In<sub>0.125</sub>Al<sub>0.6875</sub>Ga<sub>0.1875</sub>As<sub>0.875</sub>P<sub>0.125</sub>/In<sub>0.1875</sub>Al<sub>0.0625</sub>Ga<sub>0.75</sub>As<sub>0.5</sub>P<sub>0.5</sub> heterojunction, strained to GaAs (001) / ML-HSE06 + spin-orbit coupling (remark: this method failed a lab check) / electron barrier from the first layer into the second -0.1 eV